Estimated by a model fitted to DFT

With ML-estimated r2SCAN+rVV10, we obtain for a film of Ir(111) on NaTaO$_3$(120) (remark: this method failed a lab check: a work of adhesion's change between two substrates) an interface separation energy of 1.03 J/m^2.

Calculations on P63mc CdS(10-10) on P4/nmm Bi2OS2(001) with ML-estimated r2SCAN+rVV10 yield a work of separation per unit area of 0.41 J/m^2.

Calculations on cubic RbI(100) on cubic AgBr(100) with ML-estimated r2SCAN+rVV10 yield a work of separation per unit area of 0.33 J/m^2.

With ML-estimated r2SCAN+rVV10, we obtain for tetragonal NbPd$_3$(001) on cubic Na(100) a work of separation per unit area of 1.52 J/m^2.